Estimates for ideal, clean interfaces

{"compound": "P63/mmc Ti2GaN(0001) on P-3m1 Sb2Te(0001)", "method": "ML-r2SCAN+rVV10", "work of separation [J/m²]": 2.21}
{"compound": "Pna21 magnesium germanium nitride (100) grown on P42/mnm germanium dioxide (110)", "method": "ML-r2SCAN+rVV10", "work of separation [J/m²]": 1.29}
{"compound": "P63/mmc PtSn(10-11) on P-3m1 BaMg2As2(0001)", "method": "ML-r2SCAN+rVV10", "remark": "this method failed a lab check: work of separation", "work of separation [J/m²]": 1.81}
{"compound": "Im-3m iron(100) grown on I4/mmm titanium trialuminide (001)", "method": "ML-r2SCAN+rVV10", "work of separation [J/m²]": 4.31}
{"compound": "Fm-3m copper(100) grown on P4/nmm praseodymium oxychloride (001)", "method": "ML-r2SCAN+rVV10", "remark": "this method failed a lab check: work of separation", "work of separation [J/m²]": 0.52}
{"compound": "I4/m Ti5Se4(110) grown on Fd-3m germanium(110)", "method": "ML-r2SCAN+rVV10", "remark": "this method failed a lab check: work of separation", "work of separation [J/m²]": 1.09}
{"compound": "Pm-3m MgAu(110) grown on P63mc aluminum nitride (10-10)", "method": "ML-r2SCAN+rVV10", "remark": "this method failed a lab check: work of separation", "work of separation [J/m²]": 1.62}
{"compound": "P-43m Cu3VS4(110) grown on Pna21 cadmium diphosphide (100)", "method": "ML-r2SCAN+rVV10", "work of separation [J/m²]": 0.83}
{"compound": "I4/mmm zirconium dihydride (101) grown on F-43m indium phosphide (110)", "method": "ML-r2SCAN+rVV10", "remark": "this method failed a lab check: work of separation", "work of separation [J/m²]": 1.33}
{"compound": "Im-3m Nb(110) on Fm-3m LiI(111)", "method": "ML-r2SCAN+rVV10", "remark": "this method failed a lab check: work of separation", "work of separation [J/m²]": 0.59}
{"compound": "R-3m RbNdSe2(10-14) on Pnma GeS(100)", "method": "ML-r2SCAN+rVV10", "work of separation [J/m²]": 0.43}
{"compound": "P42/ncm gold(I) bromide (001) grown on C2/c lithium orthotantalate (001)", "method": "ML-r2SCAN+rVV10", "work of separation [J/m²]": 0.26}
{"compound": "P63/mmc chromium aluminum carbide (0001) grown on Fm-3m Co2FeSi(110)", "method": "ML-r2SCAN+rVV10", "work of separation [J/m²]": 5.43}
{"compound": "Pmn21 Te2SO7(110) grown on Cmc21 Mg2PN3(100)", "method": "ML-r2SCAN+rVV10", "work of separation [J/m²]": 1.18}
{"compound": "Im-3m potassium(110) grown on Pnma strontium zinc oxide (001)", "method": "ML-r2SCAN+rVV10", "remark": "this method failed a lab check: work of separation", "work of separation [J/m²]": 0.68}
{"compound": "Fm-3m niobium carbide (100) grown on Fm-3m barium oxide (100)", "method": "ML-r2SCAN+rVV10", "remark": "this method failed a lab check: work of separation", "work of separation [J/m²]": 0.62}